compound  space group  functional  modulus of rigidity [GPa]
Tl2Fe3Se7  P-3m1  ML-r2SCAN+rVV10  12.3